# ML estimates for possibly hypothetical materials (not simulated directly)

an ML model of a dielectric-dependent hybrid with spin–orbit coupling run on SrZr0.5Ti0.5O3/SrZr0.75Ge0.25O3 on KTa0.25Nb0.75O3(001) (remark: this method failed a lab check) finished: electron barrier from the first layer into the second = 1.31 eV
ML-r2SCAN run on Sr2Pt3O8 (space group C2/m), at 300 K finished: isotopically pure lattice thermal conductivity = 14.9 W/(m K)
ML-r2SCAN run on AgMg2InSe4 (space group Cm), (010) surface finished: surface energy = 0.42 J/m²
ML-r²SCAN+rVV10 run on amorphous Zn64Ge29Si7 oxide (remark: a learned potential made the glass) finished: formation energy = -1.77 eV/atom
ML-r²SCAN+rVV10 run on bilayer Nb2PdSe6 (remark: this method failed a lab check) finished: work of separation = 0.355 J/m²
ML-r²SCAN+rVV10 run on GdCsS₂ (space group P3m1) finished: shear modulus = 24.5 GPa
ML-r²SCAN with hybrid band edges run on a-NbPO₄ on an InP substrate (remark: a learned potential made the glass; this method failed a lab check) finished: electron barrier = 1.83 eV
ML-r2SCAN run on InSbS (space group P2₁) finished: bulk modulus = 20.6 GPa
ML-r2SCAN run on HfFe₃Se₂ (space group Immm), (101) facet finished: surface energy = 0.58 J/m²
ML-r2SCAN run on Ta₃Te₅ (space group P1) finished: formation energy = -0.39 eV per atom
ML-r²SCAN+rVV10 with HSE06 band edges run on hexagonal Hf₂S(0001) deposited on cubic CaO(100) (remark: this method failed a lab check) finished: electron barrier = 0.78 eV
ML-r²SCAN+rVV10 run on amorphous Zn66In26Sn8 oxide (remark: a learned potential made the glass) finished: formation energy = -1.63 eV/atom
ML-r2SCAN run on Li16Be10In3B9O36 (space group P-31m) finished: mean electron effective mass = 0.73 electron masses
ML-r²SCAN+rVV10 run on Pd33Se4 (space group Amm2), (111) surface finished: surface energy = 1.55 J/m²
ML-r2SCAN run on zirconium (space group P6₃/mmc), dilute Au impurity finished: heat of solution from its element = -0.70 eV
ML-r²SCAN+rVV10 run on cubic CoAl(110)/orthorhombic NiSi(011) stack (remark: this method failed a lab check) finished: work of separation = 3.28 J/m²
ML-r2SCAN run on Pd₃LaP₂ (space group C2/m), (001) facet finished: surface energy = 1.19 J/m²
an ML model of a dielectric-dependent hybrid with spin–orbit coupling run on junction between β-AlGa₀.₇₅In₀.₂₅O₃ and β-Ga₂O₃, (010) orientation, at the in-plane lattice constant of β-Al₀.₅Ga₁.₅O₃ (remark: this method failed a lab check) finished: hole barrier from the first layer into the second = -0.05 eV
ML-r2SCAN run on Cd₂NbP₃ (space group Cc), (010) facet finished: adsorption energy of CO by r2SCAN = -0.87 eV
ML-r²SCAN on a learned potential's paths run on barium chromate(VI) (space group P2₁/c), vacancy-mediated barium self-diffusion, ion charge: 2, path: the easiest finished: migration barrier = 1.63 eV
ML-r2SCAN run on CaGe(AsO4)2 (space group C2/m), (403) surface finished: ionization potential = 7.92 eV
ML-HSE06 run on (P2H5N4)(NO3) (space group Cc) finished: estimated band gap = 6.74 eV
ML-r2SCAN run on zirconium diphosphide (space group I4/mcm) finished: resistivity at 300 K = 29.5 μΩ cm
ML-r²SCAN+rVV10 run on monolayer GaTe on Fe(100) finished: unrelaxed work of separation = 1.55 J/m²